Neural-network predictions.

Calculations on Y2NiSb(0 1 1) surface (space group Pnma) with ML-r2SCAN+rVV10 yield a surface formation energy of 1.23 J/m2. With ML-r2SCAN, we obtain for Mg5GaP2 (space group Immm) a plasma frequency of 3.60 eV. Calculations on non-crystalline La–As–Se (6 at.% La, 53 at.% As and 41 at.% Se) with ML-r2SCAN with HSE06's shift (remark: a learned potential made the glass; this method failed a lab check) yield an estimated optical gap E_opt from Tauc extrapolation of 1.34 eV. Calculations on ScIr on GaN(0001) with ML-r2SCAN with HSE06 band edges (remark: this method failed a lab check) yield an Ec − EF at the interface of 0.64 eV. Calculations on a-HfO2 with a Bi3W metal gate with ML-r2SCAN (remark: a learned potential made the glass) yield an unrelaxed W_sep of 0.22 J/m2. With ML-HSE06, we obtain for non-crystalline Ga–Ge–As–Te (5 at.% Ga, 13 at.% Ge, 43 at.% As and 39 at.% Te) (remark: a learned potential made the glass) an estimated bandgap without tail states of 1.44 eV. Calculations on Ca7Sc2Zn3Ag4Sn3 (space group P63/mmc) with ML-PBEsol + spin-orbit coupling yield an intrinsic resistivity at 300 K of 79 μΩ cm. With ML-r2SCAN, we obtain for the (111) surface of Ru3Ge4Sn3 (space group Im-3m) a workfunction of 4.44 eV.